Neural-network predictions for known or invented materials (not first-principles results).

ML-r²SCAN+rVV10 run on orthorhombic Hg2LiBSe4 (Pmn21, #31), (110) slab finished: ionization potential = 5.75 eV
ML-r²SCAN+U+rVV10 run on tetragonal Cr2YGdO8 (I-4m2, #119), (116) slab finished: ionization potential = 5.39 eV
ML-r²SCAN run on SmEr3Sb12O36 (Cm), (010) surface (remark: 4f levels left out) finished: ionization potential = 7.09 eV
ML-r²SCAN run on monoclinic Cs2NpO10S2 (P21/c, #14), (011) slab finished: ionization potential = 6.20 eV
ML-r²SCAN+rVV10 run on monoclinic Sb2Te2S (C2/m, #12), (100) slab finished: ionization potential = 5.00 eV
ML-r²SCAN run on tetragonal Be6Na8Cs2O13 (I-42d, #122), (102) slab finished: ionization potential = 3.19 eV
ML-r²SCAN+rVV10 run on rhombohedral Bi3Mg3Ac (R-3, #148), (0001) slab finished: ionization potential = 4.20 eV
ML-r²SCAN run on AgZnTa2O6 (C2/m), (131) surface finished: ionization potential = 5.44 eV